ML-r²SCAN with HSE06 band edges predicts that TiB on CdTe(110) (remark: this method failed a lab check) has an n-type barrier height of 0.0 eV.
ML-r²SCAN with HSE06 band edges predicts that NiAs2 on AlN(0001) (remark: this method failed a lab check) has an n-type barrier height of 2.2 eV.
ML-r²SCAN with HSE06 band edges gives the Ta2Se–AlN(0001) interface (remark: this method failed a lab check) an n-type barrier height of 1.8 eV.
ML-r²SCAN with HSE06 band edges predicts that the TiPdGe–CdSe(000-1) interface (remark: this method failed a lab check) has an n-type barrier height of 0.2 eV.
ML-r²SCAN with HSE06 band edges predicts that Ni3Sn4 on AlSb(001) (remark: this method failed a lab check) has an n-type barrier height of 1.0 eV.
ML-r²SCAN with HSE06 band edges gives the NiP–diamond(110) interface (remark: this method failed a lab check) an n-type barrier height of 4.2 eV.
ML-r²SCAN with HSE06 band edges gives the HfPt3–H-terminated diamond(110) interface (remark: this method failed a lab check) an n-type barrier height of 4.9 eV.
ML-r²SCAN with HSE06 band edges gives Hf on SiGe(001) (remark: this method failed a lab check) an n-type barrier height of 0.4 eV.
ML-r²SCAN with HSE06 band edges gives TaC on SiGe(110) (remark: this method failed a lab check) an n-type barrier height of 0.6 eV.
ML-r²SCAN with HSE06 band edges predicts that CoPt on GaAs(110) (remark: this method failed a lab check) has an n-type barrier height of 0.6 eV.
ML-r²SCAN with HSE06 band edges gives the FeGe–Si(110) interface, with Ga segregation (remark: this method failed a lab check) an n-type barrier height of 0.5 eV.
ML-r²SCAN with HSE06 band edges predicts that the Zr2Ni–ZnO(000-1) interface (remark: this method failed a lab check) has an n-type barrier height of -0.1 eV.